# Predictions of a model fitted to DFT for possibly hypothetical materials (not calculations)

- Pb₂(C₂O₄)Br₂ in C2/m, no. 12: ML-r²SCAN effective hole mass 1.5 m_e
- CsCd2Cl5 in Cmcm: ML-r²SCAN+rVV10 effective hole mass 2.1 m_e
- K2LiLuSb2 in Ibam: ML-r²SCAN+rVV10 effective hole mass 0.8 m_e
- EuGdV₂O₈ in I4̄m2, no. 119: ML-r²SCAN effective hole mass 9 m_e
- Ti₃TeBr₇ in P3m1, no. 156: ML-r²SCAN+U+rVV10 effective hole mass 5 m_e
- Be₂AlSbTe₂ in R3̄, no. 148: ML-r²SCAN+rVV10 effective hole mass 0.4 m_e
- C₁₂H₁₀Cl₂CaN₂O₄ in P1̄, no. 2: ML-r²SCAN+rVV10 effective hole mass 8 m_e
- C₈H₈O₁₄Ti₂Sn₄ in P2₁/c, no. 14: ML-r²SCAN+rVV10 effective hole mass 2.1 m_e
- BaPdF₄ in Pbcn, no. 60: ML-r²SCAN+rVV10 effective hole mass 8 m_e
- MgFeSiN3 in P21: an ML model of a calculation of effective masses (r²SCAN on HSE06's structure, without spin-orbit coupling) average hole effective mass 4 m_e
- CsYZnSe₃ in Cmcm, no. 63: ML-r²SCAN+rVV10 effective hole mass 0.7 m_e
- Rb2NaCuCl6 in I4/mmm: ML-r²SCAN effective hole mass 2.4 m_e
- C₁₄H₁₀P₄Ga₂ in P2₁/c, no. 14: ML-r²SCAN+rVV10 effective hole mass 4 m_e
- BaLa2(Se3O8)(SeO3)2 in C2/c: ML-r²SCAN effective hole mass 6 m_e
- CsRbGdYS₄ in P3̄m1, no. 164: ML-r²SCAN+rVV10 effective hole mass 1.2 m_e
- Ca3Rb2Cl8 in P3m1: ML-r²SCAN+rVV10 effective hole mass 6 m_e
- Cs₃Hg₂CdF₉ in P3̄m1, no. 164: ML-r²SCAN effective hole mass 1.1 m_e
- BaH2CP4O14 in P-1: ML-r²SCAN effective hole mass 16 m_e
- LiYAs₂O₇ in C2, no. 5: ML-r²SCAN effective hole mass 4 m_e
- CaLa₄Al₄TiO₁₅ in Pmma, no. 51: ML-r²SCAN effective hole mass 2.1 m_e
- CaZrTi₂O₇ in C2, no. 5: ML-r²SCAN effective hole mass 2.7 m_e
- RbCNbO₃F₄ in P1̄, no. 2: ML-r²SCAN effective hole mass 25 m_e
- AlPaF₆ in Fm3̄m, no. 225: ML-r²SCAN effective hole mass 18 m_e
- Ag₂CdGeTe₄ in I4̄2m, no. 121: ML-r²SCAN+rVV10 effective hole mass 0.5 m_e